Estimates for ideal, clean interfaces

Q: What does ML-r2SCAN+rVV10 give for a ThIr₅(0001)/Ir(111) junction?
A: The W_sep is 5.54 J m⁻².

Q: What does ML-r2SCAN+rVV10 give for Ag(111) in contact with orthorhombic perovskite-structured SrSnO₃(001) (remark: this method failed a lab check: a work of adhesion's change between two substrates)?
A: The W_sep is 1.05 J m⁻².

Task: estimate the ML-r2SCAN+rVV10 result for a Ti(101̄1)/RbAgO(110) junction (remark: this method failed a lab check: work of separation).
Answer: W_sep 2.93 J m⁻²

Q: What does ML-r2SCAN+rVV10 give for a Nb₅Se₄(100)/Cu₂GeTe₃(010) junction?
A: The W_sep is 0.44 J m⁻².

Q: What does ML-r2SCAN+rVV10 give for a Ti₂AlC(0001)/Cu₂SnTe₃(101) junction?
A: The W_sep is 2.9 J m⁻².

Q: What does ML-r2SCAN+rVV10 give for Fd-3m SrPd2(110) on Pnma CaTiO3(001) (remark: this method failed a lab check: work of separation)?
A: The W_sep is 1.34 J m⁻².

Task: estimate the ML-r2SCAN+rVV10 result for Fd-3m ZrMo2(111) on I4/mmm TiAl3(001).
Answer: W_sep 4.58 J m⁻²

Q: What does ML-r2SCAN+rVV10 give for a Re(101̄0)/hexagonal NbN(101̄1) junction?
A: The W_sep is 4.62 J m⁻².

Task: estimate the ML-r2SCAN+rVV10 result for Ibam SiS2(110) on R3m BaTiO3(11-20).
Answer: W_sep 0.33 J m⁻²

Task: estimate the ML-r2SCAN+rVV10 result for a La₂O₂S(0001)/RbNdO₂(0001) junction.
Answer: W_sep 0.29 J m⁻²

Task: estimate the ML-r2SCAN+rVV10 result for a ZrC(100)/Nb₂AlC(101̄0) junction.
Answer: W_sep 1.72 J m⁻²

Q: What does ML-r2SCAN+rVV10 give for a Ti₃AlC(100)/LiPd(101̄0) junction?
A: The W_sep is 3.34 J m⁻².

Q: What does ML-r2SCAN+rVV10 give for Ir(001) in contact with rutile-structured IrO₂(100) (remark: this method has passed no lab check, and failed one on pairs that react)?
A: The W_sep is 3.47 J m⁻².

Task: estimate the ML-r2SCAN+rVV10 result for Pm-3m HoHg(100) on Fd-3m ScNi2(100).
Answer: W_sep 3.22 J m⁻²

Task: estimate the ML-r2SCAN+rVV10 result for a Cu₂ZnGeS₄(001)/BaTiF₆(101̄0) junction.
Answer: W_sep 0.27 J m⁻²

Task: estimate the ML-r2SCAN+rVV10 result for RuAl(110) in contact with YB-terminated aluminium diboride-structured YB₂(112̄1) (remark: this method has passed no lab check, and failed one on pairs that react).
Answer: W_sep 3.85 J m⁻²

Task: estimate the ML-r2SCAN+rVV10 result for a Ta₂C(0001)/ScRh₃(111) junction.
Answer: W_sep 5.34 J m⁻²

Task: estimate the ML-r2SCAN+rVV10 result for a Ni₃Si(110)/Co₂FeAl(111) junction.
Answer: W_sep 5.14 J m⁻²

Q: What does ML-r2SCAN+rVV10 give for I41/amd YSi2(001) on I-42d CuInTe2(001) (remark: this method failed a lab check: work of separation)?
A: The W_sep is 1.19 J m⁻².

Q: What does ML-r2SCAN+rVV10 give for R-3m PtCoO2(01-12) on P6/mmm TiB2(10-11)?
A: The W_sep is 2.87 J m⁻².

Q: What does ML-r2SCAN+rVV10 give for a Sn(100)/InGaSb₂(100) [zincblende (110)] junction (remark: this method failed a lab check: work of separation)?
A: The W_sep is 0.78 J m⁻².

Q: What does ML-r2SCAN+rVV10 give for a Ti₂InN(0001)/Al(110) junction?
A: The W_sep is 3.66 J m⁻².

Task: estimate the ML-r2SCAN+rVV10 result for Sc(0001) in contact with TiO₂(101) (anatase type) (remark: this method failed a lab check: a work of adhesion's change between two substrates).
Answer: W_sep 2.86 J m⁻²

Q: What does ML-r2SCAN+rVV10 give for Ba(110) in contact with FeB-structured TiSi(001) (remark: this method has passed no lab check, and failed one on pairs that react)?
A: The W_sep is 1.55 J m⁻².